Predictions of a model fitted to DFT for materials that may not exist (not first-principles results)

ML-r2SCAN+rVV10 and HSE06 run on PtSbPS4 in P21/m finished: static dielectric constant κ = 16.2
ML-DFT-r2SCAN run on Ru2NiIn5MnZr2 in C2/m, In and Ni on each other's sites, charge: 0 finished: antisite pair formation energy (nearby sites) = 1.11 eV
ML-DFT-r2SCAN run on Chevrel-phase Mo6SnSe8 finished: shear modulus μ = 23.0 GPa
ML-r2SCAN+rVV10 run on cubic ZnSe2 (100)/cubic ZnSe (110) interface (remark: this method failed a lab check) finished: W_sep = 0.41 J/m2
ML-DFT-HSE06 run on skutterudite IrSb3(310) surface, from the bulk band edges finished: ionization potential = 4.46 eV
ML-r2SCAN with HSE06 band edges run on V3BaNS4 in Pmmn, Li_Ba defect (remark: further charges may be stable) finished: (0/-1) level relative to the valence band maximum = 0.20 eV
ML-r2SCAN+rVV10 run on β-silicon nitride-structured Si3N4 (10−10)/Ir (111) interface (remark: this method failed a lab check) finished: W_sep = 2.42 J/m2
ML-r2SCAN+rVV10 run on P4/mmm MnPt(001) on Pm-3m TlCl(110) (remark: this method failed a lab check) finished: W_sep = 1.07 J/m2